A machine-learned model estimated all of the following values to approximate the stated functional; they are not calculations or measurements. Some random noise has been added.

The entry for SiGe, ordered as zinc blende (the real alloy is random) with the Au_Ge substitutional defect sitting right next to B at a site normally held by Ge (remark: all defects neutral) records the estimated HSE06 binding energy as about 0.07 eV.
Within estimated HSE06, the neutral-interstitial binding energy for an extra Pd atom between lattice sites attached to a cluster of one As substituted next to a vacancy in Si comes to 3.7 eV.
Estimated HSE06 | the nearest-neighbour pair of the Cd_Ge substitutional defect and interstitial Pd in SiGe (F-43m) | complex binding energy (sum of the two neutral formation energies minus that of the neutral pair) | 1.43 eV
Modelling a complex of substitutional Se and a single Be atom replacing Si at nearest-neighbour separation in Si with estimated HSE06, one finds that the pair dissociation energy (energy needed to split the neutral pair into isolated neutral defects) is about 2.60 eV.
We report the estimated HSE06 neutral binding energy (referenced to the two isolated neutral defects, positive if pairing is favoured) for a defect pair in Ge with one Nb atom in place of a host Ge atom next to a single B interstitial as about 1.6 eV.
Checked the estimated HSE06 vacancy-dopant cluster binding energy (amount by which the neutral cluster lies below all its isolated neutral parts) for a dopant-vacancy complex of composition Zn3AlV in Ge (Fd-3m) and got 3.3 eV.
Turning to an interstitial Ru atom trapped by the vacancy-centred Bi4V cluster in germanium, the estimated HSE06 neutral-interstitial binding energy amounts to 0.7 eV.
For the nearest-neighbour configuration of an extra Sc atom between lattice sites and one Co atom in an interstitial position in Si (remark: all defects neutral), the estimated HSE06 pairwise binding energy is 1.2 eV.
Using estimated HSE06, we find that the attachment energy (one extra neutral interstitial joining a neutral cluster, positive if bound) for a cluster of one In substituted next to a vacancy in germanium after capturing an extra Mn atom between lattice sites is 2.5 eV.
The estimated HSE06 number for the neutral binding energy (referenced to the two isolated neutral defects, positive if pairing is favoured) of the S-on-Ge substitution directly beside O at an interstitial site in SiGe, ordered as zinc blende (the real alloy is random) is 1.4 eV.
For one O atom in an interstitial position and Mg at a site normally held by Si on neighbouring sites in Si (Fd-3m) (remark: all defects neutral), estimated HSE06 gives the pairwise binding energy as about 1.2 eV.
Based on estimated HSE06, the neutral-pair binding energy (positive when the pair is more stable than its separate neutral parts) for substitutional Cd on the Si site adjacent to the Zr-on-Si substitution in SiGe (F-43m) is estimated at about 0.8 eV.
In this work, the pairing energy (isolated neutral defects minus neutral pair, positive if bound) for substitutional Se on the Si site paired with Sb substituting for Si at nearest-neighbour distance in SiGe at the estimated HSE06 level is 0.34 eV.
With exchange and correlation described by estimated HSE06, the overall binding energy for the Zn2P2V cluster in silicon (remark: all defects neutral) is 7.21 eV.
